# Approximate values from a learned model for known or invented materials

We ran ML-DFT-r2SCAN on BaNaF4 (Cmcm) and found that its longitudinal sound speed is 4.05 km/s.
When ScVSi (Pnma) is calculated with ML-DFT-r2SCAN, the longitudinal sound speed is 7.12 km/s.
When Mg8Zn9Ga3Co3Mo (Imm2) is calculated with ML-DFT-r2SCAN, the longitudinal sound speed is 5.04 km/s.
We ran ML-DFT-r2SCAN on La2TiRh4Ge3 (P-4m2) and found that its longitudinal sound speed is 4.85 km/s.